Surrogate-model predictions

ML-predicted r²SCAN+rVV10 gives Pm-3m SrHg(111) on Im-3m Li(110) a work of separation of 1.12 J/m².

ML-predicted r²SCAN+rVV10 predicts that hexagonal NiAs(101̄0) with a MAX-phase Ti₂AlN(0001) overlayer has a work of separation of 3.72 J/m².

ML-predicted r²SCAN+rVV10 predicts that cubic Fe(111) with an antifluorite Ir₂P(111) overlayer has a work of separation of 4.9 J/m².

ML-predicted r²SCAN+rVV10 gives wurtz-stannite Cu₂CdSiS₄(110) with a tetragonal PtS(110) overlayer a work of separation of 0.88 J/m².

ML-predicted r²SCAN+rVV10 gives hexagonal BaAg₅(0001) with a rhombohedral Ni₃Se₂(101̄1) overlayer a work of separation of 1.38 J/m².

ML-predicted r²SCAN+rVV10 gives cubic TaIr₃(111) with a bcc Li(110) overlayer a work of separation of 2.95 J/m².

ML-predicted r²SCAN+rVV10 gives a CuAu(101) coating on Al-terminated 211 MAX-structured Ti₂AlN(0001) (remark: this method has passed no lab check, and failed one on pairs that react) a work of separation of 3.06 J/m².

ML-predicted r²SCAN+rVV10 gives P-6m2 LiPd(10-10) on Im-3m Cs(100) a work of separation of 1.22 J/m².

ML-predicted r²SCAN+rVV10 gives pyrite-type PdAs₂(110) with a tetragonal Sn(110) overlayer a work of separation of 1.49 J/m².

ML-predicted r²SCAN+rVV10 predicts that hexagonal Hf(0001) with a cubic LaTe(100) overlayer has a work of separation of 1.82 J/m².

ML-predicted r²SCAN+rVV10 gives rhombohedral CrI₃(0001) with an orthorhombic PdGe(011) overlayer (remark: this method failed a lab check: work of separation) a work of separation of 0.43 J/m².

ML-predicted r²SCAN+rVV10 predicts that P63/mmc Nb2GaC(0001) on P6/mmm ScB2(0001) has a work of separation of 8.44 J/m².

ML-predicted r²SCAN+rVV10 gives orthorhombic Ag₂BaSnS₄(010) with a FeB-type ZrGe(010) overlayer (remark: this method failed a lab check: work of separation) a work of separation of 1.49 J/m².

ML-predicted r²SCAN+rVV10 gives hexagonal K₃Bi(0001) with an antiperovskite Ti₃InN(111) overlayer (remark: this method failed a lab check: work of separation) a work of separation of 0.86 J/m².

ML-predicted r²SCAN+rVV10 predicts that kesterite Cu₂ZnGeTe₄(100) with a tetragonal CdSnAs₂(100) overlayer has a work of separation of 1.56 J/m².

ML-predicted r²SCAN+rVV10 predicts that cubic ZrRu(110) with a cubic Cu₃Au(111) overlayer has a work of separation of 3.67 J/m².

ML-predicted r²SCAN+rVV10 predicts that R-3m CdCl2(0001) on I41/amd TbPO4(100) has a work of separation of 0.38 J/m².

ML-predicted r²SCAN+rVV10 gives cubic RbF(100) with a hexagonal TaB₂(101̄2) overlayer (remark: this method failed a lab check: work of separation) a work of separation of 0.91 J/m².

ML-predicted r²SCAN+rVV10 gives rhombohedral Bi₃Se₄(0001) with a tetragonal YSi₂(103) overlayer a work of separation of 0.71 J/m².

ML-predicted r²SCAN+rVV10 predicts that rhombohedral CuGaO₂(011̄2) with a cubic ZrRh₃(100) overlayer (remark: this method failed a lab check: work of separation) has a work of separation of 2.03 J/m².

ML-predicted r²SCAN+rVV10 predicts that an Al(111) coating on rhombohedral perovskite-structured LaAlO₃(101̄0) (remark: this method failed a lab check: a work of adhesion's change between two substrates) has a work of separation of 1.05 J/m².

ML-predicted r²SCAN+rVV10 predicts that rhombohedral Sr₂NI(0001) with a fcc Pt(100) overlayer (remark: this method failed a lab check: work of separation) has a work of separation of 0.79 J/m².

ML-predicted r²SCAN+rVV10 gives hexagonal ZrB₂(101̄1) with a MoSi2-type TaNi₂(112) overlayer a work of separation of 4.58 J/m².

ML-predicted r²SCAN+rVV10 gives I4/mcm Hf2Ge(112) on Im-3m Fe(110) a work of separation of 3.8 J/m².